Estimates, from a fitted model

For each compound: ML-estimated Debye temperature θ_D [K]; ML-estimated heat of formation [eV per atom]; ML-estimated heat conductivity [W/(cm K)]; ML-estimated volume per atom [Å³]; ML-estimated compression modulus [GPa]
BaSb2As2 = 190 -0.59 0.0111 30.3 31.3
Ce0.8Ir0.2Sn3 = 210 -0.55 0.107 26.0 66
Re2V = 350 -0.14 0.175 14.38 322
Ag2BaSiSe4 = 180 -0.90 0.00469 25.8 42.3
Ce2Ir3S4 = 260 -1.25 0.0347 19.13 119
Mn12Ho = 410 -0.06 0.057 13.59 117
Zr5Li4O12 = 570 -3.36 0.0385 11.47 126
Pr5Ga0.96Ge2.04 = 220 -0.74 0.0125 28.1 54
Re6Ca2S11 = 250 -0.90 0.0345 19.07 69
Ag4InY = 240 -0.28 0.0269 19.46 85
Ce2Al9Au3 = 330 -0.60 0.248 19.19 100
SmAu3Se3Br6 = 120 -0.68 0.00444 29.2 19.3
Nd26Ru8In8.64As0.36 = 190 -0.48 0.0078 27.7 59
P63/mmc Fe1.03Mn1.97Sn0.9Sb0.1 = 320 -0.07 0.0476 14.90 82
CuGe = 330 0.00 0.53 15.12 102
RbGaTe2 = 150 -0.83 0.0116 35.5 17.7